ML estimates for possibly hypothetical materials (not first-principles results):

compound  theory  remark  formation energy [eV/atom]
a-Si–Zr–Hf–O (23 at.% Si, 5.7 at.% Zr, 4.7 at.% Hf and 66.7 at.% O)  ML-r2SCAN+rVV10  a learned potential made the glass  -3.16
a-Ba–Zr–Sc–O–N (24.6 at.% Ba, 11 at.% Zr, 8.4 at.% Sc, 49.9 at.% O and 6.2 at.% N)  ML-r2SCAN+rVV10  a learned potential made the glass  -3.14
a-TiBiSe (atomic ratio Ti:Bi:Se = 24:18:58)  ML-r2SCAN+rVV10  a learned potential made the glass  -0.77
a-Si–B–Zn–O–N (33.3 at.% Si, 5.8 at.% B, 2.5 at.% Zn, 19.3 at.% O and 39.1 at.% N)  ML-r2SCAN+rVV10  a learned potential made the glass  -1.53
a-Si–Al–Sn–O (19 at.% Si, 11.6 at.% Al, 4.6 at.% Sn and 64.7 at.% O)  ML-r2SCAN+rVV10  a learned potential made the glass  -2.82
a-HfGeS (atomic ratio Hf:Ge:S = 16:33:51)  ML-r2SCAN+rVV10  a learned potential made the glass  -0.59
a-W–B–Hf–O (17.9 at.% W, 6.8 at.% B, 3.7 at.% Hf and 71.5 at.% O)  ML-r2SCAN+rVV10  a learned potential made the glass  -2.43
a-SiSbSe (atomic ratio Si:Sb:Se = 11:14:75)  ML-r2SCAN+rVV10  a learned potential made the glass  -0.16
a-Hf–In–Al–O (16.5 at.% Hf, 13.9 at.% In, 6.2 at.% Al and 63.3 at.% O)  ML-r2SCAN+rVV10  a learned potential made the glass  -2.95
a-C:H (58 at.% C and 42 at.% H, 2.285 g/cm3)  ML-r2SCAN+rVV10  a learned potential made the glass  0.23
amorphous Al39Ti38Sc19B4 oxynitride with 57% N  ML-r2SCAN+rVV10  a learned potential made the glass  -2.27
a-Zr–Ba–O (22.5 at.% Zr, 16.3 at.% Ba and 61.2 at.% O)  ML-r2SCAN+rVV10  a learned potential made the glass  -3.50
a-ZrCuTi (atomic ratio Zr:Cu:Ti = 46:32:22)  ML-r2SCAN meta-GGA  a learned potential made the glass  0.02
amorphous Si55Al38B7 oxynitride with 51% N  ML-r2SCAN+rVV10  a learned potential made the glass  -1.99
amorphous As20Sb27Te53  ML-r2SCAN+rVV10  a learned potential made the glass  0.06
amorphous W57In43 oxide  ML-r2SCAN+rVV10  a learned potential made the glass  -2.12
a-Zr–Hf–La–O (16.7 at.% Zr, 12.9 at.% Hf, 4.4 at.% La and 65.9 at.% O)  ML-r2SCAN+rVV10  a learned potential made the glass  -3.72
a-NiCoBP (atomic ratio Ni:Co:B:P = 71:12:10:7)  ML-r2SCAN meta-GGA  a learned potential made the glass  -0.06
a-Zn18In15.5Sn8.4O58.1  ML-r2SCAN+rVV10  a learned potential made the glass  -1.69
a-AgSiAs (atomic ratio Ag:Si:As = 8:34:58)  ML-r2SCAN+rVV10  a learned potential made the glass  0.06
a-W–Mg–Nb–O (11.8 at.% W, 10 at.% Mg, 9.3 at.% Nb and 68.8 at.% O)  ML-r2SCAN+rVV10  a learned potential made the glass  -2.59
a-MoWZr (atomic ratio Mo:W:Zr = 51:37:12)  ML-r2SCAN meta-GGA  a learned potential made the glass  0.33
amorphous As52Te48  ML-r2SCAN+rVV10  a learned potential made the glass  0.13
a-Al–Si–La–O–N (18.3 at.% Al, 14.5 at.% Si, 9.8 at.% La, 30.5 at.% O and 27 at.% N)  ML-r2SCAN+rVV10  a learned potential made the glass  -2.35
a-Zr–Sc–O–N (27.1 at.% Zr, 13.4 at.% Sc, 29.7 at.% O and 29.7 at.% N)  ML-r2SCAN+rVV10  a learned potential made the glass  -2.67
a-Si–Zr–Al–O (19.1 at.% Si, 10.6 at.% Zr, 4.4 at.% Al and 65.9 at.% O)  ML-r2SCAN+rVV10  a learned potential made the glass  -3.18
a-Ta–Ba–Bi–O (21.1 at.% Ta, 7.3 at.% Ba, 4.6 at.% Bi and 67 at.% O)  ML-r2SCAN+rVV10  a learned potential made the glass  -2.96
a-Ti–Nb–Ge–O (17.7 at.% Ti, 10.1 at.% Nb, 3.8 at.% Ge and 68.4 at.% O)  ML-r2SCAN+rVV10  a learned potential made the glass  -2.95
a-Si–Zn–B–Al–O (24.6 at.% Si, 8.1 at.% Zn, 2.6 at.% B, 1.5 at.% Al and 63.3 at.% O)  ML-r2SCAN+rVV10  a learned potential made the glass  -2.70
amorphous Te75La25 oxide  ML-r2SCAN+rVV10  a learned potential made the glass  -1.75
a-AsSbSe (atomic ratio As:Sb:Se = 49:16:35)  ML-r2SCAN+rVV10  a learned potential made the glass  0.01
a-AsTeSe (atomic ratio As:Te:Se = 35:51:14)  ML-r2SCAN+rVV10  a learned potential made the glass  0.09